Approximate values from a learned model for possibly hypothetical materials (not calculations):

Formula, Space group, Theory, Electron effective mass [m₀]
BiOs(SO4)2, P4/nmm, ML-r2SCAN+U, 5
Ca2InI5, P2_1/c, ML-r2SCAN+rVV10, 1.1
Fr4K2CuSi2O8, P42/mnm, ML-DFT-r2SCAN, 17
Tm5(BO3)2F9, C2/c, ML-DFT-r2SCAN, 0.9